Machine-learning estimates, not calculations

According to ML-predicted HSE06, the 1NN complex of substitutional Ga on the In site with one Cu atom in place of a host In atom in c-In2O3 has a charge-conserving binding energy for Cu_In(-1) + Ga_In(0) → Cu_In–Ga_In(-1) of 0.11 eV.
According to estimated HSE, interstitial N next to interstitial vanadium (V, which isn't a vacancy) in diamond-cubic Ge in Fd-3m has an association energy for N_i¹⁻ + vanadium_i¹⁺ → (N_i-vanadium_i)⁰ (energy released on pairing) of 1.79 eV.
At the ML-HSE06 level, one Mn atom in place of a host C atom paired with the Sn-on-C substitution at nearest-neighbour distance in cubic diamond (C) shows a charge-conserving binding energy for Mn_C(+1) + Sn_C(0) → Mn_C–Sn_C(+1) of 0.16 eV.
At the ML-predicted HSE06 level, a single C atom replacing O in the first coordination shell of Ca occupying one Y site in bixbyite Y2O3 shows a binding energy (positive if they attract) (C_O(-1) + Ca_Y(-1) → C_O–Ca_Y(-2)) of -0.32 eV.
At the ML-predicted HSE06 level, interstitial K next to interstitial K in α-quartz SiO2 in P3221 shows a binding energy in the neutral charge state of 3.9 eV.
According to ML-predicted HSE06, a nearest-neighbor pair of Se on the O site and a N atom occupying an O site in wurtzite ZnO in P63mc has a binding energy (positive if they attract) (Fermi level at the valence band's top) of 0.26 eV.
At the surrogate HSE06 level, Mn at a site normally held by Ga paired with Na at an interstitial site at nearest-neighbour distance in β-Ga2O3 shows an energy gain upon Mn_Ga(0) + Na_i(+1) → Mn_Ga–Na_i(+1) of 0.12 eV.
At the ML-HSE level, Li on Zn's site next to interstitial vanadium (V, which isn't a vacancy) in InGaZnO4 in P2/m (an ordered alloy) shows a pair binding energy (positive = bound) for Li_Zn (q = -1) + vanadium_i (q = +1) -> (Li_Zn–vanadium_i) (q = 0) of 0.88 eV.
At the ML-HSE06 level, a P_Hf substitution next to Y in place of one Zr atom in Hf0.5Zr0.5O2 in hafnia's polar orthorhombic form, with Hf and Zr in alternate (001) planes shows a charge-neutral pair binding energy of 4.4 eV.
At the ML-predicted HSE06 level, Ag on C's site next to a vacancy of Si in 4H-SiC shows a binding energy (positive if they attract) (between neutral defects) of 5.28 eV.
At the ML-predicted DFT-HSE06 level, Si on O's site next to interstitial vanadium (V, which isn't a vacancy) in rhombohedral LaAlO3 in R-3c shows a binding energy (energy released on pairing) for Si_O[+1] + vanadium_i[+2] -> (Si_O-vanadium_i)[+3] of 1.42 eV.
At the ML-predicted HSE06 level, the Ge_Hf substitutional defect paired with Ti substituting for Si at nearest-neighbour distance in zircon-type HfSiO4 shows a binding energy (positive if they attract) (between neutral defects) of 0.41 eV.
At the surrogate HSE06 level, the nearest-neighbour configuration of Si substituting for F and one Si atom in place of a host Ca atom in fluorite CaF2 shows a binding energy (positive if they attract) (Si_Ca(0) + Si_F(-2) → Si_Ca–Si_F(-2)) of 2.68 eV.
According to surrogate HSE06, a complex of magnesium on the titanium site and an extra, interstitial manganese atom in anatase TiO2 in I41/amd has a binding energy in the neutral charge state of 4.65 eV.
At the estimated HSE06 level, the O interstitial next to Hf substituting for O in monoclinic HfO2 shows a complex binding energy, Hf_O(+4) + O_i(-2) → Hf_O–O_i(+2) of 4.18 eV.
At the estimated HSE06 level, F on O's site next to W on Be's site in wurtzite BeO shows an energy released by the reaction F_O(-1) + W_Be(0) → F_O–W_Be(-1) of 3.57 eV.
At the surrogate HSE06 level, substitutional P on the Al sublattice beside substitutional Fe on the Al sublattice in wurtzite AlN in P63mc shows a binding energy (positive if they attract) (Fe_Al(-1) + P_Al(0) → Fe_Al–P_Al(-1)) of 0.6 eV.
At the estimated HSE06 level, B on Si's site next to interstitial K in SiGe, ordered as zinc blende (the real alloy is random) shows a binding energy with the Fermi level at mid-gap of 0.36 eV.
At the estimated HSE06 level, a single Co interstitial with Ca occupying one B site as its nearest neighbour in h-BN in P63/mmc shows a stabilization energy of the pair in Ca_B(+1) + Co_i(+2) → Ca_B–Co_i(+3) of 0.28 eV.
According to ML-estimated HSE06, a nearest-neighbor pair of Y substituting for Cu and Ca replacing a Cu atom in cuprite (Cu2O) has a binding energy evaluated at mid-gap of -0.22 eV.
At the ML-estimated HSE06 level, lanthanum in place of one tungsten atom paired with tin substituting for tungsten in bulk 2H-WSe2 shows a binding energy for E_F pinned at the valence band's top of 0.69 eV.
At the ML-HSE06 level, a Sn_Al substitution beside substitutional tin on the aluminum sublattice in α-Al2O3 shows a binding energy associated with Sn_Al(-1) + Sn_Al(-1) → Sn_Al–Sn_Al(-2) of 0.12 eV.
According to estimated HSE06, C at a Zr site paired with a W_Zr substitution in monoclinic ZrO2 in P21/c has a binding energy for all-neutral constituents of 0.53 eV.
At the ML-estimated HSE06 level, the C-on-O substitution adjacent to P at a site normally held by Si in sinoite (Si2N2O) shows a binding energy of the complex formed via C_O(-1) + P_Si(+1) → C_O–P_Si(0) of 1.93 eV.